Provenance: each value below was estimated by a machine-learned model emulating the named method, and none was calculated or measured. Some random noise has been added.

Q: What is the surrogate r²SCAN segregation energy (dopant energy at the best interface site minus that inside the semiconductor) for an interstitial Cl atom at the boundary between Si(111) and a film of Cr (remark: an idealized interface)? A: about -2.9 eV.
For reference, the surrogate HSE complex binding energy for neutral defects (positive means attraction) for the S_{N}-Ta_{i} complex in hexagonal BN is 1.4 eV.
Evaluating the dopant segregation energy (best interface site relative to the semiconductor interior, negative if the interface is preferred) for Sb substituting for Si in the interfacial region of Ta2Si/Si(001) (remark: an idealized interface) with surrogate r²SCAN gives -0.33 eV.
Within the surrogate HSE approximation, the E$_b$ (neutral pair from neutral constituents, isolated defects minus complex) for Cd at the Ga position adjacent to an O vacancy in IGZO (#10, chemically ordered alloy) takes the value 2.6 eV.
If you need the interstitial binding energy (relative to the existing neutral cluster and a distant neutral interstitial, positive if bound) for one Pd atom in an interstitial position attached to a vacancy with three B on neighbouring lattice sites in elemental silicon (Si), surrogate HSE gives 3.3 eV.
The predicted segregation energy (energy change on moving the dopant from inside the semiconductor to its most stable interface site) for an interstitial Cu atom placed at the a-Al0.9Mg0.1O1.45-on-SiGe(001) interface (remark: an idealized interface; a learned potential made the glass), using surrogate r²SCAN, is about -0.8 eV.
The interstitial trapping energy obtained with surrogate HSE for the defect in Ge made by adding a single Nb interstitial to a vacancy with one Al on neighbouring lattice sites (remark: all defects neutral) is 2.40 eV.
With the surrogate HSE functional, the trap binding energy (last interstitial only, all species neutral, positive if trapped) for the Te3V cluster in diamond-cubic germanium after capturing an interstitial Pt atom works out to 1.5 eV.
The surrogate HSE prediction for the binding energy of the added interstitial of the Au interstitial added to the dopant-decorated vacancy BiV in Si (elemental silicon) (remark: all defects neutral) is 4.6 eV.
Within the surrogate HSE approximation, the pair binding energy (positive means attraction) for neutral defects for Bi on O's site next to N on O's site in rutile GeO2 (P42/mnm) takes the value 2.1 eV.
